Machine-learning estimates, not calculations

wurtzite GaN, Br atom occupying a N site next to Mo substituting for Ga by ML-estimated HSE06 => binding energy (positive if they attract) (Br_N(+2) + Mo_Ga(+3) → Br_N–Mo_Ga(+5)) -2.34 eV
monoclinic HfO2, first-neighbour pair formed by the La-on-Hf substitution and the P_Hf substitutional defect by estimated HSE06 (remark: shallow levels aren't counted) => transition level for 0/-2 relative to the VBM 4.34 eV
c-Si, Mn interstitial as a nearest neighbour of Ag occupying one Si site by estimated HSE06 => binding energy for E_F pinned at mid-gap 1.64 eV
monoclinic ZrO2, K interstitial beside a V_Zr vacancy by estimated HSE06 => binding energy (attraction positive) for v_Zr(-4) + K_i(+1) → v_Zr–K_i(-3) 2.84 eV
4H-SiC, Co on Si's site next to Ga on Si's site by surrogate HSE06 => pair binding energy (Co_Si(+1) + Ga_Si(0) → Co_Si–Ga_Si(+1)) 0.36 eV
sapphire (Al2O3), complex of one B atom in place of a host Al atom and one W atom in place of a host Al atom at nearest-neighbour separation by estimated HSE06 => reaction energy gain for B_Al(0) + W_Al(+3) → B_Al–W_Al(+3) 0.75 eV
zinc-blende ZnS, Sb(Zn) diffusing via V(Zn) in the -2 charge state by ML-estimated r2SCAN => long-range migration barrier 1.46 eV
β-Ga2O3, nearest-neighbor pair of Cl at an O site and a Ba atom occupying a Ga site by surrogate HSE06 => complex binding energy, Ba_Ga(0) + Cl_O(+1) → Ba_Ga–Cl_O(+1) 0.42 eV